ML-r2SCAN+rVV10 predicts that monoclinic TaSe3(10-1) on tetragonal Ba3SiO5(112) (remark: this method failed a lab check) has a work of separation of 0.40 J/m². ML-r2SCAN+rVV10 predicts that cubic NbN(100) on cubic LuPd(100) (remark: this method failed a lab check) has a work of separation of 2.49 J/m². ML-r2SCAN+rVV10 predicts that hexagonal YSi2(11-20) on cubic Co(111) (remark: this method failed a lab check) has a work of separation of 3.00 J/m². ML-r2SCAN+rVV10 predicts that Fm-3m Ar(100) on I41/amd BaCu2O2(001) (remark: this method failed a lab check) has a work of separation of 0.14 J/m².